Estimates for ideal, clean interfaces

We ran estimated r²SCAN+rVV10 on CoCr2O4(100) [Fd-3m] grown on AgGaS2(101) [I-42d] and found that its work of separation is 1.47 J/m².